Please note that all values here are machine-learned estimates of the indicated method's results, not actual calculations or measurements. Some random noise has been added.

Estimated interstitial trapping energy for interstitial Cr bound to a monovacancy with one Se substituted in its first shell in germanium (remark: all defects neutral) (ML-predicted HSE06): 2.62 eV.
In this work, the binding energy (separated minus paired, all defects neutral) for the C-on-Si substitution directly beside the Hf interstitial in silicon at the ML-predicted HSE06 level is about 0.4 eV.
Question: For S at an interstitial site bound to a cluster of four As substituted next to a vacancy in Ge (Fd-3m) (remark: all defects neutral), what is the stepwise interstitial binding energy in ML-predicted HSE06? Answer: 0.6 eV.
Based on ML-predicted r2SCAN, the best-site segregation energy for Mg on the Ge sublattice at the interface between W and Ge(001) (remark: an idealized interface) is estimated at -2.2 eV.
The short answer is that the ML-predicted HSE06 interstitial binding energy (relative to the existing neutral cluster and a distant neutral interstitial, positive if bound) for one Ru atom in an interstitial position attached to the vacancy-centred Ga2V cluster in germanium is about 3.38 eV.
Note that the ML-predicted r2SCAN dopant segregation energy (best interface site relative to the semiconductor interior, negative if the interface is preferred) for the Se-on-Si substitution at the interface of Pd2Ge on Si(111) (remark: an idealized interface) is -1.89 eV.
